{"compound": "non-crystalline (BaO)₀.₆(SiO₂)₀.₄", "method": "ML-r2SCAN", "remark": "a learned potential made the glass", "static relative permittivity": 12}